Estimates, from a fitted model

Columns: ML-estimated bulk modulus B [GPa]; ML-estimated point of fusion [K]; ML-estimated highest optical phonon frequency [meV]; ML-estimated atomic volume [Å³]
HfVO4 | 204 2236 101 10.78
H2PbO2 | 21.1 688 451 12.74
Sr$_2$ScTaS$_6$ | 73 1759 54.1 22.3
MgGe$_{0.04}$O$_{0.96}$ (Fm$\bar{3}$m, #225) | 160 2724 59.2 9.46
Y$_{0.05}$Er$_{1.95}$S$_3$ | 80 1881 42.5 23.0
YbNi$_4$Rh | 166 1701 37.5 13.68
Ta3Mn2N3O5 | 184 1947 103 11.58
La$_7$Ga$_3$ | 40.7 1160 17.7 30.8
CoV$_4$ | 179 1601 37.1 13.05
Eu$_{0.9}$Pb$_{0.1}$Se$_{0.92}$ | 48.7 1884 19.1 29.6
TiIrIn (P$\bar{6}$2m, #189) | 166 1716 32.0 17.26
GdCO$_3$F | 112 1444 174 11.71
GdNi$_{0.75}$B$_{0.35}$Pd$_{2.25}$ | 141 1498 45.6 15.84
I-43d Gd1.5Sm0.5C3.025 | 122 2132 141 14.59
K$_3$B$_{20}$ | 131 2041 153 10.62
CeO | 131 2909 33.6 16.16
GeC | 198 2030 95.7 11.92
CaIF | 24.4 1148 42.6 25.0
La$_4$Ag$_7$ (P3m1, #156) | 56 1165 16.8 24.9
Ni$_{0.2}$Pd$_{0.8}$ (Fm$\bar{3}$m, #225) | 187 1575 29.1 14.07
Sr$_3$Sc$_2$Fe$_2$P$_2$O$_5$ | 97 1953 74.6 15.24
SnC | 139 1450 79.9 15.80
GdKSe$_4$ (P4/nbm, #125) | 36.0 1203 31.9 27.6
SbO | 37.7 1057 69.6 18.10
Cs$_4$FeBr$_6$ | 13.9 783 21.4 39.2
Na(ZrSb3)4 | 71 1326 27.1 25.2
K$_2$Ce(VO$_4$)$_2$ | 47.1 1303 111 16.27
Sb0.92Pt0.08MoOF9 | 13.0 433 128 15.20
Pd0.05Rh0.95 | 262 2042 30.3 13.86
Dy2Fe3Si5 | 141 1732 54.4 14.93
K$_{0.3}$Co$_{2.7}$O$_4$ | 173 1598 87.5 10.13
Mg$_{0.5}$Mn$_{0.5}$As | 59 1281 32.7 19.08